Learned estimates of DFT results for materials that may not exist (not first-principles results)

ML-r2SCAN gives Eu2Be12B6W15 [I4/mmm] a formation energy of -0.1 eV/atom. ML-r2SCAN with HSE06 band edges predicts that the CaAg/In<sub>2</sub>AsP(001) interface (remark: this method failed a lab check) has an electron barrier of -0.4 eV. ML-r2SCAN+rVV10 predicts that triclinic Ca<sub>8</sub>N<sub>5</sub>Cl [P-1] has a mean electron effective mass of 0.4 m_e. ML-r2SCAN+rVV10 gives TiGa<sub>3</sub>(001) [I4/mmm] on an osmium(10-11) [P6<sub>3</sub>/mmc] substrate (remark: this method failed a lab check) a work of separation of 5.3 J/m².